{"compound": "a-InAsSbSe (atomic ratio In:As:Sb:Se = 28:14:16:42)", "method": "ML-r2SCAN+rVV10", "remark": "a learned potential made the glass", "average bond length [angstrom]": 2.697}
{"compound": "Au₃CuBa₃", "space_group": "No. 44", "method": "ML-DFT (r2SCAN)", "density of states at the Fermi level [per eV per atom]": 0.582}
{"compound": "AgAsSe", "space_group": "No. 33", "system": "neutral V_As center, arsenic-rich environment", "method": "ML-DFT (r2SCAN)", "ΔEf without atomic relaxation [eV]": 2.14}
{"compound": "NpSb₂", "space_group": "No. 64", "method": "ML-r2SCAN+rVV10", "largest local spin moment inside an integration sphere [μB]": 3.77}
{"compound": "Cr₃Cd₂YS₈", "space_group": "No. 166", "method": "ML-DFT (r2SCAN)", "mean phonon frequency [cm⁻¹]": 221}
{"compound": "Cu₂BiNi", "space_group": "No. 12", "method": "ML-DFT (r2SCAN)", "second-order elastic constant C66 [GPa]": 33.3}
{"compound": "LiNaGeS₂O", "space_group": "No. 3", "method": "ML-DFT (r2SCAN)", "vibrational Helmholtz energy A_vib at 200 K [meV per atom]": 33.3}
{"compound": "YLa₃Tl₄S₈", "space_group": "No. 166", "method": "ML-r2SCAN+rVV10", "valence-band separation Ev1 − Ev2 [eV]": 0.686}